hexagonal YSi₂ (112̄0) contact on cubic DyNiSb (110) by ML-r²SCAN+rVV10 with HSE06 band edges (remark: this method failed a lab check; 4f levels left out) -> electron barrier 0.2 eV
Pm-3m MgAg(100) on F-43m AlSb(110) by ML-r²SCAN+rVV10 with HSE06 band edges (remark: this method failed a lab check) -> electron barrier 1.0 eV
Im-3m Ta(110) on Fm-3m Cs2ZrCl6(110) by ML-r²SCAN+rVV10 with HSE06 band edges (remark: this method failed a lab check) -> electron barrier 0.5 eV
hexagonal Zr₃Al₃C₅ (0001) contact on cubic ZnS (110) by ML-r²SCAN+rVV10 with HSE06 band edges (remark: this method failed a lab check) -> electron barrier 1.2 eV
cubic TaIr₃ (110) contact on orthorhombic Cu₂HgSiSe₄ (110) by ML-r²SCAN+rVV10 with HSE06 band edges (remark: this method failed a lab check) -> electron barrier 0.2 eV
Fm-3m TaN(100) on Pnma Mg2SiO4(100) by ML-r²SCAN+rVV10 with HSE06 band edges (remark: this method failed a lab check) -> electron barrier 1.9 eV
tetragonal CrO₂ (110) contact on cubic CsBr (110) by ML-r²SCAN+rVV10 with HSE06 band edges (remark: this method failed a lab check) -> electron barrier 4.4 eV
cubic MgAg (111) contact on tetragonal InGaSb₂ (100) [zincblende (110)] by ML-r²SCAN+rVV10 with HSE06 band edges (remark: this method failed a lab check) -> electron barrier 0.0 eV
P42/mnm IrO2(110) on P63/mmc GaSe(0001) by ML-r²SCAN+rVV10 with HSE06 band edges (remark: this method failed a lab check) -> electron barrier 1.7 eV
cubic Y₂C₃ (110) contact on tetragonal SrTiN₂ (001) by ML-r²SCAN+rVV10 with HSE06 band edges (remark: this method failed a lab check) -> electron barrier 0.1 eV
cubic HfRu (100) contact on tetragonal TeO₂ (100) by ML-r²SCAN+rVV10 with HSE06 band edges (remark: this method failed a lab check) -> electron barrier 1.5 eV
P213 PtAl(111) on P42/mnm MgF2(100) by ML-r²SCAN+rVV10 with HSE06 band edges (remark: this method failed a lab check) -> electron barrier 2.6 eV
P6222 NbSi2(10-11) on R-3m CaGa2As2(10-14), fit 2 by ML-r²SCAN+rVV10 with HSE06 band edges (remark: this method failed a lab check) -> electron barrier 0.8 eV
cubic YPt₂ (110) contact on rhombohedral MgPSe₃ (0001) by ML-r²SCAN+rVV10 with HSE06 band edges (remark: this method failed a lab check) -> electron barrier 1.4 eV
orthorhombic TiSi (001) contact on orthorhombic SrCaSi (001) by ML-r²SCAN+rVV10 with HSE06 band edges (remark: this method failed a lab check) -> electron barrier 0.4 eV
P4/nmm CuMnAs(001) on F-43m AlP(110) by ML-r²SCAN+rVV10 with HSE06 band edges (remark: this method failed a lab check) -> electron barrier 0.7 eV
Fm-3m VH2(111) on I41/amd In2S3(001) by ML-r²SCAN+rVV10 with HSE06 band edges (remark: this method failed a lab check) -> electron barrier 0.0 eV
cubic Al (100) contact on trigonal CaMg₂As₂ (0001) by ML-r²SCAN+rVV10 with HSE06 band edges (remark: this method failed a lab check) -> electron barrier 1.1 eV
P42/mnm CoGa3(100) on F-43m BAs(111)B, fit 2 by ML-r²SCAN+rVV10 with HSE06 band edges (remark: this method failed a lab check) -> electron barrier 1.5 eV
Pm-3m ThTe(100) on P63/mmc MgMoN2(10-10), fit 2 by ML-r²SCAN+rVV10 with HSE06 band edges (remark: this method failed a lab check) -> electron barrier 1.3 eV
monoclinic CuAl (001) contact on orthorhombic Bi₂TeO₆ (010) by ML-r²SCAN+rVV10 with HSE06 band edges (remark: this method failed a lab check) -> electron barrier 0.2 eV
P-6m2 WN(0001) on Pa-3 MgSe2(100) by ML-r²SCAN+rVV10 with HSE06 band edges (remark: this method failed a lab check) -> electron barrier 1.7 eV
rhombohedral PtCoO₂ (0001) contact on cubic Mg₃NF₃ (100) by ML-r²SCAN+rVV10 with HSE06 band edges (remark: this method failed a lab check) -> electron barrier 2.6 eV
TiSi₂ (010) [Fddd] contact on orthorhombic YFeO₃ (110) by ML-r²SCAN+rVV10 with HSE06 band edges (remark: this method failed a lab check) -> electron barrier 0.9 eV
cubic PdCu₃ (111) contact on orthorhombic InPO₄ (001) by ML-r²SCAN+rVV10 with HSE06 band edges (remark: this method failed a lab check) -> electron barrier 2.4 eV
Pm-3m Ti3AlC(100) on Fm-3m PbSe(100) by ML-r²SCAN+rVV10 with HSE06 band edges (remark: this method failed a lab check) -> electron barrier -0.3 eV
orthorhombic LaRh (010) contact on orthorhombic SrZnO₂ (001) by ML-r²SCAN+rVV10 with HSE06 band edges (remark: this method failed a lab check) -> electron barrier 0.3 eV
hexagonal Ti₂AlC (0001) contact on cubic MgSe (100) by ML-r²SCAN+rVV10 with HSE06 band edges (remark: this method failed a lab check) -> electron barrier -0.4 eV
orthorhombic MoP₂ (010) contact on rhombohedral CaPdF₆ (011̄2) by ML-r²SCAN+rVV10 with HSE06 band edges (remark: this method failed a lab check) -> electron barrier 0.8 eV
cubic HfC (100) contact on orthorhombic AlGaN₂ (100) [wurtzite (11-20)], fit 3 by ML-r²SCAN+rVV10 with HSE06 band edges (remark: this method failed a lab check) -> electron barrier 2.1 eV
hexagonal NbN (101̄0) contact on monoclinic La₂SiO₅ (010) by ML-r²SCAN+rVV10 with HSE06 band edges (remark: this method failed a lab check) -> electron barrier 3.6 eV
Pm-3m Sr3SnO(100) on F-43m CuI(110) by ML-r²SCAN+rVV10 with HSE06 band edges (remark: this method failed a lab check) -> electron barrier 1.0 eV